Pb₂TiO₆ [Pbcn, #60] by ML-DFT (r2SCAN) => electron band mass 0.35 mₑ
SiC [F-43m], Al on Si's site by ML-r2SCAN with HSE06 band edges (remark: further charges may be stable) => acceptor level (0/-1) above E_v 0.22 eV